Machine-learning estimates, not calculations

| Formula | Functional | W_sep [J/m^2] |
|---|---|---|
| film of NbGa3(112) [I4/mmm] on YRh2(100) [Fd-3m] | estimated r2SCAN+rVV10 | 3.5 |
| P-6m2 MoC(11-20) on Pmmn CuTe(001) | estimated r2SCAN+rVV10 | 1.3 |
| film of Ti5Si3(10-10) [P63/mcm] on Cu(100) [Fm-3m] | estimated r2SCAN+rVV10 | 3.9 |
| P21 HfZrO4(001) [ferroelectric hafnia (100)] on Cmcm CaSO4(010) | estimated r2SCAN+rVV10 | 0.7 |